Estimated by a model fitted to DFT

compound & case & method & energy lowering upon pairing, Cr_i(+1) + Cr_i(+1) → Cr_i–Cr_i(+2) [eV] \\
\hline
bulk hexagonal BN & interstitial Cr directly beside Cr at an interstitial site & estimated HSE06 & 0 \\